Estimates, from a fitted model

# ML-estimated highest zone-centre phonon frequency [meV]; ML-estimated room-temperature thermal conductivity [W/(m K)]; ML-estimated enthalpy of formation [eV per atom]; ML-estimated shear modulus μ [GPa]
CoS0.376Te1.504: 38.7, 9.6, -0.32, 41
Ge0.77Ga0.23 (space group Fd-3m): 34.4, 19.6, 0.01, 36
Mg5GaAlSe8: 48.4, 1.96, -1.30, 21
Mg2As0.7P1.3O7: 151, 3.79, -2.65, 61
La4SiBr6: 34.9, 0.72, -1.94, 14
Sm2Mo2C2.25Al0.75: 87.4, 8.1, -0.41, 71
Tl3Ga3Te4S2: 41.4, 0.55, -0.50, 15
Rb3Gd2Cl9: 31.7, 0.97, -2.50, 9
NaNdSe2: 22.0, 2.41, -1.90, 24
CaYO(PO4): 130, 2.87, -3.47, 55
Ca2B2S5: 121, 2.27, -1.35, 21
HfAuBr: 23.8, 6.7, -0.87, 26
LaCo0.8Nb0.2O3 (space group P2_1/c): 87.8, 2.01, -2.84, 66
DyFe1.9Co0.1Si2 (space group I4/mmm): 52.5, 10.8, -0.62, 73
Hf1.7Ti0.3O4: 98.6, 3.26, -3.71, 100
Li2TeS4: 53.0, 1.30, -0.66, 13